Values estimated by a neural network for known or invented materials (not calculations)

Pnma NiSi(001) on Cmcm Pd3S(001)
functional: ML-r2SCAN+rVV10
remark: this method failed a lab check
work of separation per unit area: 3.32 J m-2

cubic BeS(111)B grown on cubic CdTe(111)B
functional: ML-r2SCAN+rVV10
remark: this method failed a lab check
work of separation per unit area: 0.96 J m-2

rhombohedral CuInO2(11-20) grown on cubic CsF(110), lattice match 3
functional: ML-r2SCAN+rVV10
remark: this method failed a lab check
work of separation per unit area: 0.92 J m-2

tetragonal IrO2(110) grown on HfO2(100) (Pca2_1)
functional: ML-r2SCAN+rVV10
remark: this method failed a lab check
work of separation per unit area: 2.30 J m-2

P63/mmc Ti(10-11) on P4/nmm LaSF(001)
functional: ML-r2SCAN+rVV10
remark: this method failed a lab check
work of separation per unit area: 2.18 J m-2

cubic K2O(111) grown on orthorhombic GdScO3(100)
functional: ML-r2SCAN+rVV10
remark: this method failed a lab check
work of separation per unit area: 0.57 J m-2

cubic Ag(111) grown on tetragonal Hf3Si2(110)
functional: ML-r2SCAN+rVV10
remark: this method failed a lab check
work of separation per unit area: 2.99 J m-2

orthorhombic TiGe2(010) grown on orthorhombic SrCaSn(100)
functional: ML-r2SCAN+rVV10
remark: this method failed a lab check
work of separation per unit area: 1.21 J m-2

Pm-3m NiAl(111) on P-3m1 Pr2O3(01-11), fit 2
functional: ML-r2SCAN+rVV10
remark: this method failed a lab check
work of separation per unit area: 1.74 J m-2

cubic TbZn(110) grown on hexagonal Ti5Si3(10-10)
functional: ML-r2SCAN+rVV10
remark: this method failed a lab check
work of separation per unit area: 3.11 J m-2

Pm-3m YPt3(111) on Fm-3m CaS(100)
functional: ML-r2SCAN+rVV10
remark: this method failed a lab check
work of separation per unit area: 1.27 J m-2

cubic Al(100) grown on orthorhombic InI(010)
functional: ML-r2SCAN+rVV10
remark: this method failed a lab check
work of separation per unit area: 0.44 J m-2